Calculated results with some random noise added

sapphire (Al2O3), Al monovacancy immediately neighbouring C substituting for Al / approximate HSE06 (remark: the host may rearrange around v_Al(+1); v_Al can rearrange into a lower defect) / binding energy of the complex formed via C_Al(+1) + v_Al(+1) → C_Al–v_Al(+2): 0.87 eV
cubic GaAs, Ga on As's site next to Se on As's site / approximate HSE06 / neutral binding energy: 0.74 eV